Crystal	Space group	Functional	Density of electronic states at εF [per eV per atom]
Cu2GaRh9	P4/mmm	ML-r²SCAN	1.1
GeMn2Ta	Fm-3m	ML-r²SCAN	0.44
HfIrZr2	Cmcm	ML-r²SCAN	1.0
Au2Pt5Si5Zn3	Cmc2_1	ML-r²SCAN	0.22
SrCu2IrAl	P4/mmm	ML-r²SCAN	0.31
Ba14FeTi	P4/mmm	ML-r²SCAN	0.9
Hf8Nb8SbTe7	I-43m	ML-r²SCAN	0.63
La4GeBiTe2	P2/m	ML-r2SCAN+rVV10	0.31